Estimates from a network trained on simulations for materials that may not exist:

crystal & symmetry & system & theory & remark & result \\
\hline
amorphous 73In$_{2}$O$_{3}$·27Sc$_{2}$O$_{3}$ & - & - & ML-r2SCAN+rVV10 & a learned potential made the glass & modulus of elasticity 114 GPa \\
Sc2Sn2O7 & C2/m & - & ML-r2SCAN & - & CBM effective mass 0.47 m₀ \\
orthorhombic Ba$_{2}$VN$_{3}$ & Cmce & substitutional Si impurity at the vanadium site & ML-r2SCAN with HSE06 band edges & further charges may be stable & (0/-) charge transition level above the VBM 0.63 eV \\
Ag (001) bonded to LiF (110) & - & - & ML-r2SCAN+rVV10 with HSE06 band edges & - & n-type Schottky barrier height 5.96 eV \\
Sr2Ga2Te5 & Cc & Te migration by the interstitial mechanism, path: the easiest & ML-r2SCAN+rVV10 on a learned potential's paths & - & migration energy 0.35 eV \\
orthorhombic Sc$_{2}$HfSb & Cmcm & - & ML-r2SCAN & - & Drude plasma energy ħΩ_p 2.33 eV \\
orthorhombic La$_{3}$MgO & Cmmm & O vacancy ($\mathrm{V_{O}}$) diffusion, path: the easiest & ML-r2SCAN on a learned potential's paths & - & migration energy 2.08 eV \\
monoclinic Si$_{6}$CN$_{3}$ & P2$_{1}$/m & - & ML-r2SCAN & - & Drude plasma energy ħΩ_p 1.94 eV \\
Zr2Pd2AlBi & I-42d, #122 & (101) surface, from the bulk band edges & ML-HSE06 & - & IP 4.24 eV \\
rhombohedral Ti$_{5}$CN$_{3}$ & R$\bar{3}$m & - & ML-HSE06 & - & estimated energy gap 0.00 eV \\
SiY on amorphous ZrO2 & - & - & ML-r2SCAN & a learned potential made the glass & rigid work of separation 3.11 J m⁻² \\
amorphous Fe$_{16}$Ge$_{46}$Te$_{38}$ & - & - & ML-r2SCAN with HSE06's shift & a learned potential made the glass; this method failed a lab check & estimated Tauc optical gap 0.72 eV \\